Task: estimate the ML-r2SCAN+rVV10 result for ZrS2 monolayer contacted by IrTe2.
Answer: work of adhesion W_adh for rigid separation 0.28 J m⁻²

Q: What does ML-r2SCAN+rVV10 give for monolayer BiOCl on Pt3Sn(111)?
A: The work of adhesion W_adh for rigid separation is 0.34 J m⁻².

Q: What does ML-r2SCAN+rVV10 give for BiOI monolayer contacted by RuO2 (110)?
A: The work of adhesion W_adh for rigid separation is 0.39 J m⁻².

Task: estimate the ML-r2SCAN+rVV10 result for BiOCl monolayer contacted by Ti (0001).
Answer: work of adhesion W_adh for rigid separation 5.40 J m⁻²

Q: What does ML-r2SCAN+rVV10 give for ZrSe3 monolayer contacted by Tl (0001)?
A: The work of adhesion W_adh for rigid separation is 0.90 J m⁻².

Task: estimate the ML-r2SCAN+rVV10 result for SnSe monolayer contacted by TaC (100).
Answer: work of adhesion W_adh for rigid separation 0.85 J m⁻²

Task: estimate the ML-r2SCAN+rVV10 result for α-In2Se3 monolayer (tetrahedral In down) contacted by TiS2.
Answer: work of adhesion W_adh for rigid separation 0.24 J m⁻²

Q: What does ML-r2SCAN+rVV10 give for ZrNCl monolayer contacted by Ru (0001)?
A: The work of adhesion W_adh for rigid separation is 0.48 J m⁻².